{"compound": "C3IrSr", "space_group": "P2/m, #10", "method": "ML-r2SCAN", "Debye velocity [km/s]": 2.93}
{"compound": "Cl3F3K3Nb", "space_group": "R-3m, #166", "method": "ML-r2SCAN", "Debye velocity [km/s]": 2.24}